ZrC6 [P6/mmm]; ML-r2SCAN; elastic shear modulus 139 GPa
Hf3Ti2S2 [R-3m], (01-12)-oriented surface; ML-r2SCAN; work function φ 3.71 eV
amorphous SbSeS (atomic ratio Sb:Se:S = 18:6:76); ML-r²SCAN+rVV10 (remark: a learned potential made the glass); mass density 3.09 g/cm3
Ti6MoIn [R-3m]; ML-HSE06; estimated band gap Eg 0.00 eV
MgCu2Au5 [Pbam], (201) surface; ML-RPBE; DFT (RPBE) adsorption energy for H* 0.10 eV
Pa3Ru7Pt2 [P6_3/mmc]; ML-r2SCAN; E_form -0.49 eV atom⁻¹
Er6PtCl10 [P-1]; ML-r²SCAN and r²SCAN+rVV10; static dielectric constant ε0 9.2
ZnSSe (Se fraction 0.5625)/MgSSe (Se fraction 0.5) interface (substrate: InP(001)); ML-HSE06+SOC (remark: this method failed a lab check); valence-band edge of ZnS0.4375Se0.5625 above that of MgS0.5Se0.5 1.05 eV